Approximate values from a learned model for materials that may not exist.

compound & space group & case & theory & γ$_{surf}$ [J/m²] \\
\hline
Ga$_{2}$Ge$_{2}$SSe & P3m1, trigonal & (11$\bar{2}$0) facet & ML-r2SCAN+rVV10 & 1.01 \\